* Mn4Cd3GeCl16 [P-1]: ML-r²SCAN+U shifted to the HSE06 gap Abbe value 27.1